Machine-learning estimates, not calculations

At the ML-HSE06 level, Te substituting for Se as a nearest neighbour of a single Ti atom replacing W in 2H-WSe2 (remark: shallow levels aren't counted) shows a location of ε(0/-1) above the valence band edge of 0.25 eV.
At the ML-HSE06 level, migration of interstitial manganese in LaAlO3 (R-3c) (rhombohedral, charge 0) shows a rate-limiting migration barrier of 0.95 eV.
According to estimated HSE06, a single N atom replacing O with an interstitial K atom as its nearest neighbour in θ-Al2O3 (remark: shallow levels aren't counted) has a transition level above valence band (+1/0) of 1.91 eV.
According to surrogate HSE06, the C_Si-Nb_Si complex in 4H-SiC (P63mc) (remark: shallow levels aren't counted) has a 0/-1 level, VBM-referenced of 2.57 eV.
At the estimated HSE06 level, the C_Zr-In_Zr complex in m-ZrO2 shows a binding energy of the complex formed via C_Zr(+1) + In_Zr(-1) → C_Zr–In_Zr(0) of 0.67 eV.
At the ML-HSE06 level, P on O's site next to S on O's site in α-quartz SiO2 shows a pair binding energy at total charge -1 of 0.55 eV.
At the surrogate HSE06 level, a nearest-neighbor pair of the Hf vacancy and B at a Hf site in ferroelectric orthorhombic HfO2 (remark: shallow levels aren't counted) shows a 0/-1 level below the conduction band minimum of 4.73 eV.
At the ML-estimated HSE06 level, interstitial Li next to interstitial Mn in silicon shows a binding energy for E_F pinned at mid-gap of -0.04 eV.
At the ML-estimated DFT-HSE06 level, Be on Zn's site next to interstitial vanadium (V, which isn't a vacancy) in ZnTe (F-43m) (remark: shallow levels aren't counted) shows a (+2/+1) double donor level above the valence band of 0.42 eV.
According to surrogate HSE06, the 1NN complex of the V_Ga defect with one P atom in place of a host Ga atom in zinc-blende GaSb (F-43m) (remark: shallow levels aren't counted) has a (0/-1) level measured from the valence band maximum of 0.1 eV.
According to ML-predicted r2SCAN, the +1 state of Cr in interstitial configuration in fluorite CaF2 has a migration barrier of 1.88 eV.
At the ML-predicted HSE06 level, Sc on Zr's site next to interstitial O in HfZrO4 (Pc) (an ordered alloy) (remark: shallow levels aren't counted) shows a transition level above valence band (-1/-3) of 2.46 eV.
At the ML-HSE06 level, a nearest-neighbor pair of Y in place of one Ga atom and substitutional Hf on the Ga sublattice in β-Ga2O3 shows a pair binding energy at total charge +1 of 0.07 eV.
According to surrogate HSE06, Na substituting for Si next to a Hf_i interstitial in hafnon, HfSiO4 has a binding energy (Fermi level at mid-gap) of 4.73 eV.
At the surrogate HSE06 level, Ti on B's site next to a vacancy of As in cubic BAs (F-43m) (remark: shallow levels aren't counted) shows a ε(0/-1) − E_V of 1.26 eV.
According to ML-predicted HSE06, a nearest-neighbor pair of Te at a P site and I substituting for P in zinc-blende GaP has a binding energy at E_F = the conduction band's bottom of -0.04 eV.